{"formula": "monoclinic Li1 Mo1 Na1 O4", "sg": "Cc", "case": "Li-site vacancy, in the growth environment that most promotes this defect", "xc": "ML-r²SCAN with HSE06 band edges", "remark": "further charges may be stable", "defect formation energy at the valence band maximum (q = -1) [eV]": 3.87}
{"formula": "BaZn(BO3)F", "sg": "P-6", "case": "Si on B's site, in the growth that favours it most", "xc": "ML-r²SCAN with HSE06 band edges", "remark": "further charges may be stable", "defect formation energy at the valence band maximum (q = -1) [eV]": 6.62}
{"formula": "orthorhombic Ga1 O6 Tb3", "sg": "Cmc21", "case": "Tb-on-Ga antisite defect, in the growth environment that most promotes this defect", "xc": "ML-r²SCAN with HSE06 band edges", "remark": "further charges may be stable", "defect formation energy at the valence band maximum (q = -1) [eV]": 6.35}
{"formula": "monoclinic Mo2 S1 Se3", "sg": "P21", "case": "Nb-on-Mo substitution, in the growth environment that most promotes this defect", "xc": "ML-r²SCAN+rVV10 with HSE06 band edges", "remark": "further charges may be stable", "defect formation energy at the valence band maximum (q = -1) [eV]": 0.40}
{"formula": "rhombohedral Cd5 S4 Se1", "sg": "R3m", "case": "H interstitial, in the growth environment that most promotes this defect", "xc": "ML-r²SCAN+rVV10 with HSE06 band edges", "remark": "further charges may be stable", "defect formation energy at the valence band maximum (q = -1) [eV]": 3.73}
{"formula": "MgCdTe2", "sg": "Cm", "case": "O on Te's site, in the growth that favours it most", "xc": "ML-r²SCAN+rVV10 with HSE06 band edges", "remark": "further charges may be stable", "defect formation energy at the valence band maximum (q = -1) [eV]": 4.28}
{"formula": "cubic Co1 P1 Te1", "sg": "P213", "case": "P-on-Co antisite defect, in the growth environment that most promotes this defect", "xc": "ML-r²SCAN with HSE06 band edges", "remark": "further charges may be stable", "defect formation energy at the valence band maximum (q = -1) [eV]": 3.55}
{"formula": "tetragonal Ag2 Cd1 S4 Si1", "sg": "I-42m", "case": "Cd-on-Si antisite defect, in the growth environment that most promotes this defect", "xc": "ML-r²SCAN+rVV10 with HSE06 band edges", "remark": "further charges may be stable", "defect formation energy at the valence band maximum (q = -1) [eV]": 2.69}
{"formula": "monoclinic Bi1 O3 Y3", "sg": "C2/m", "case": "N-on-Bi substitution, in the growth environment that most promotes this defect", "xc": "ML-r²SCAN with HSE06 band edges", "remark": "further charges may be stable", "defect formation energy at the valence band maximum (q = -1) [eV]": 1.76}
{"formula": "half-Heusler yttrium platinum antimonide", "case": "Sn-on-Sb substitution, in the growth environment that most promotes this defect", "xc": "ML-r²SCAN with HSE06 band edges", "remark": "further charges may be stable", "defect formation energy at the valence band maximum (q = -1) [eV]": 0.08}
{"formula": "rhombohedral B1 Cl2 Na1 O3 Zn2", "sg": "R32", "case": "C-on-O substitution, in the growth environment that most promotes this defect", "xc": "ML-r²SCAN with HSE06 band edges", "remark": "further charges may be stable", "defect formation energy at the valence band maximum (q = -1) [eV]": 7.66}
{"formula": "TlGeF3", "sg": "P1", "case": "Ge on Tl's site, in the growth that favours it most", "xc": "ML-r²SCAN with HSE06 band edges", "remark": "further charges may be stable", "defect formation energy at the valence band maximum (q = -1) [eV]": 4.29}
{"formula": "AgScSe2", "sg": "P-3m1", "case": "F on Se's site, in the growth that favours it most", "xc": "ML-r²SCAN with HSE06 band edges", "remark": "further charges may be stable", "defect formation energy at the valence band maximum (q = -1) [eV]": 3.41}
{"formula": "cubic Al4 As3 P1", "sg": "P-43m", "case": "native P interstitial, in the growth environment that most promotes this defect", "xc": "ML-r²SCAN+rVV10 with HSE06 band edges", "remark": "further charges may be stable", "defect formation energy at the valence band maximum (q = -1) [eV]": 4.78}
{"formula": "cubic Cd3 Te4 Zn1", "sg": "P-43m", "case": "F-on-Te substitution, in the growth environment that most promotes this defect", "xc": "ML-r²SCAN+rVV10 with HSE06 band edges", "remark": "further charges may be stable", "defect formation energy at the valence band maximum (q = -1) [eV]": 2.89}
{"formula": "orthorhombic Cd1 S2 Zn1", "sg": "Pna21", "case": "Li-on-Zn substitution, in the growth environment that most promotes this defect", "xc": "ML-r²SCAN with HSE06 band edges", "remark": "further charges may be stable", "defect formation energy at the valence band maximum (q = -1) [eV]": 1.52}